Estimates, from a fitted model

Each compound, then its ML-estimated Debye temperature [K]
Sb2Sn: 200
HoPSe4: 195
R32 Ca3O9P2Tl2: 341
ZrP1.29S0.71: 445
RuZn: 385
GeHV: 480
AlCu2Zr: 344
P4/nmm Fe2Ga2La: 281
Pd0.73Cu0.27: 292
BePt2: 303
P-3m1 As2BeO9Sr3: 420
GaMn2Si2: 504
I41/acd Na0.96Cu0.04C: 328
Li2.4Tl0.032In0.768Ag0.8: 245
MnPr: 193
Ag4BrMgO15P5: 351
Zr0.9As0.1Ga2: 372
CaCoGe: 318
Ag2ErPd5Sn: 245
Ga0.2Bi0.8: 108
SrGa0.28Al0.72Ge: 278
Cmcm CsCuNd2O4: 293
GeMoSi: 623
Fe3.59Ge0.41: 406
Li0.88V3O1.05N2.95: 629
Te6Si2Ni3: 184
ErPtSi3: 351
BaGe12W4: 332
FeN4ScW: 442
AlNiSc2: 415
Sr2CuSe0.11W0.89O6: 361
NdIrTl2: 156